A fitted model's guesses for known or invented materials:

With ML-r2SCAN+rVV10, we obtain for the NaBr(H2O)2 bilayer (remark: this method failed a lab check) a work of separation of 0.389 J m⁻².
With ML-r2SCAN on a learned potential's paths, we obtain for vacancy-mediated lithium self-diffusion in lithium protactinium niobium oxide (Li8PaNb7O24) [R3, No. 146] (ion charge: 1, path: the easiest) an activation energy for migration of 1.27 eV.
With ML-HSE06 + spin-orbit coupling, we obtain for the interface of In0.25Al0.75As0.625Sb0.375 with In0.1875Al0.8125As0.6875Sb0.3125, coherently strained to (001)-oriented In0.25Al0.75Sb (remark: this method failed a lab check) a valence band discontinuity ΔEv (positive if higher in In0.25Al0.75As0.625Sb0.375) of 0.02 eV.
With ML-r2SCAN, over all directions, we obtain for sodium platinum iridium sulfide (NaPtIrS2) [P21, No. 4] a me* of 0.82 m0.
With ML-DFT (r2SCAN), we obtain for a dilute Ca solute in Cu [Fm-3m] a solution energy relative to the elemental solute of 1.51 eV.
Calculations on TiAl3(001) (I4/mmm) on Na2Te(111) (Fm-3m) with ML-r2SCAN+rVV10 with HSE06 band edges (remark: this method failed a lab check) yield a Schottky barrier Φn of 0.31 eV.
Calculations on a (0 0 1)-oriented surface of Gd2GeO5 [Pnma, No. 62] (from the bulk band edges) with ML-DFT (r2SCAN) yield an ionization potential (IP) of 5.58 eV.
Calculations on the a-Al0.9Ta0.1O1.16N0.29/4H-SiC insulator-semiconductor interface with ML-r2SCAN with hybrid band edges (remark: a learned potential made the glass; this method failed a lab check) yield a conduction band offset (CBO, Al0.9Ta0.1O1.16N0.29 relative to 4H-SiC) of 0.78 eV.
With ML-DFT (r2SCAN), we obtain for Sn2Al2ScLiNa6O12 [C2/m, No. 12] an estimated bandgap of 4.34 eV.
With ML-DFT (r2SCAN), we obtain for Pd7BiP2 [I4/mmm] a modulus of rigidity of 29.6 GPa.
Calculations on magnesium cobalt fluoride (MgCoF5) [P-1, No. 2] (300 K) with ML-r2SCAN+U yield a κ_lat without phonon-isotope scattering of 4.0 W m⁻¹ K⁻¹.
Calculations on a-TiLaWOx (Ti:La:W = 42:37:21) with ML-r2SCAN with HSE06's shift (remark: a learned potential made the glass; this method failed a lab check) yield an estimated optical band gap Eg from the Tauc plot of 4.26 eV.
Calculations on a film of CoSn2 on InAlP2(110) with ML-r2SCAN with HSE06 band edges (remark: this method failed a lab check) yield a Schottky barrier Φn of 1.15 eV.
With ML-r2SCAN+U, we obtain for molybdenum oxide (Mo5O12) [R-3c, No. 167] a formation enthalpy of -1.94 eV atom⁻¹.
With ML-DFT (r2SCAN), we obtain for erbium titanium sulfide (Er2TiS2) [Pnma, No. 62] a bulk modulus K of 94 GPa.
With ML-DFT (r2SCAN), we obtain for intermetallic Ti4CuZn3 [P4/mmm, No. 123] a plasma energy ħω_p of 3.28 eV.